Machine-learning estimates, not calculations

## Ti2AlC(0001)/ferroelectric orthorhombic HfO2(100)
surrogate r2SCAN+rVV10 results
remark: this method failed a lab check: work of separation
work of separation W_sep: 2.8 J m⁻²

## MoSi2(110)/BaSi2O5(100)
surrogate r2SCAN+rVV10 results
remark: this method failed a lab check: work of separation
work of separation W_sep: 0.46 J m⁻²

## LiPd(10-10)/RuAl(100)
surrogate r2SCAN+rVV10 results
work of separation W_sep: 3.48 J m⁻²

## Pm-3m SrTl(110) on P4mm PbTiO3(100)
surrogate r2SCAN+rVV10 results
remark: this method failed a lab check: work of separation
work of separation W_sep: 1.59 J m⁻²